Neither calculated nor measured, every value below is a machine-learned model's estimate of what the named method would find. Some random noise has been added.

As for Ta(110) deposited over 3.0e14 atoms/cm² of N on HfO₂(101) (tetragonal zirconia structure) (remark: this method failed a lab check: a work of adhesion's change between two substrates), the relaxed film-substrate work of separation with ML-estimated r2SCAN+rVV10 comes out at 2.2 J m⁻².
Modelling the interface between Ir(001) and Y₂O₃(110) (bixbyite structure) containing H at a coverage of 0.70 ML (remark: not checked against measurements) with ML-estimated DFT (r2SCAN), one finds that the work of adhesion (energy per area to part the interface into relaxed surfaces, leaving the impurity where the energy is lower) is about 1.2 J m⁻².
Turning to Cu(111) bonded to LaGaO₃(100) (orthorhombic perovskite structure) with 4.7 atoms/nm² of Mg in between (remark: this method failed a lab check: a work of adhesion's change between two substrates), the ML-estimated r2SCAN+rVV10 impurity-modified work of separation amounts to 1.59 J m⁻².
Based on ML-estimated DFT (r2SCAN), the relaxed film-substrate work of separation for a layer of Ni(111) on a substrate of Pt-terminated PtCoO₂(0001) (delafossite structure) with 8.3 atoms/nm² of P sandwiched between them (remark: not checked against measurements) is estimated at about 3.2 J m⁻².
At the ML-estimated r2SCAN+rVV10 level, the work of separation for the Sn(100)/Si₃N₄(0001) (β-silicon nitride structure) junction incorporating 12.0 F atoms per square nanometre (remark: this method failed its lab check) is about 1.23 J m⁻².
The relaxed work of separation (cost per unit area of detaching the film, with the impurity on the more favourable face) for Os(0001)/B-terminated ScB₂(0001) (aluminium diboride structure) with 6.7 atoms/nm² of F between film and substrate (remark: this method has passed no lab check, and failed one on pairs that react), according to ML-estimated r2SCAN+rVV10, is about 1.3 J m⁻².
Estimated relaxed separation energy per unit area for the W(110)/Al₂SiO₅(001) (andalusite structure) boundary decorated with O at 1/3 monolayer coverage (remark: not checked against measurements) (ML-estimated DFT (r2SCAN)): about 1.1 J m⁻².
The ML-estimated r2SCAN+rVV10 relaxed work of separation (impurity left on the energetically preferred surface) for the Cu(111)/SrF₂(110) (fluorite structure) junction incorporating 3.2 Cr atoms per square nanometre (remark: this method failed a lab check: a work of adhesion's change between two substrates) is 0.95 J m⁻².
For an interface holding B at 0.89 monolayer coverage between Cd(0001) and V-terminated SrVO₃(001) (cubic perovskite structure) (remark: not checked against measurements), ML-estimated DFT (r2SCAN) gives the impurity-modified work of separation as 0.9 J m⁻².
ML-estimated r2SCAN+rVV10 puts the interfacial work of separation (both surfaces relaxed, impurity retained by the one that binds it more strongly) for MoC(101̄0) (tungsten carbide structure) covered first with O at 2/3 monolayer coverage and then with Pd(001) (remark: this method has passed no lab check, and failed one on pairs that react) at about 1.2 J m⁻².
As for the Pd(001)/HfO₂(111) (baddeleyite structure) boundary decorated with F at an areal density of 12.3 nm^-2 (remark: this method failed a lab check: a work of adhesion's change between two substrates), the film-substrate work of separation (including relaxation, with the impurity remaining on the surface where it is more stable) with ML-estimated r2SCAN+rVV10 comes out at 1.44 J m⁻².
For a system consisting of the Pd(111)/ZnO(112̄0) (wurtzite structure) boundary decorated with Cl at 10.3 atoms per nm² (remark: not checked against measurements), the ML-estimated DFT (r2SCAN) work of separation after relaxation is 0.1 J m⁻².
For the relaxed adhesion energy (work per area to split the interface, minimized over which surface keeps the impurity) for Mo(110) on Nb₂O₅(111) (B-type pentoxide structure) with 13.9 atoms of C per square nanometre trapped beneath the film (remark: not checked against measurements), the ML-estimated DFT (r2SCAN) value is 0.33 J m⁻².
Next is the Cu(001)-on-N-terminated TaN(0001) (tungsten carbide structure) interface carrying 2.9 atoms/nm² of F (remark: this method has passed no lab check, and failed one on pairs that react), where ML-estimated r2SCAN+rVV10 puts the impurity-modified work of separation at about 2.23 J m⁻².
